Estimated by a model fitted to DFT

## CuAu-I ordered InGaAs2, nearest-neighbor pair of a missing Ga atom and Sc on the Ga site, an ordered alloy
surrogate HSE06 results
remark: shallow levels aren't counted
-1/-2 ionization level above the VBM: 0.35 eV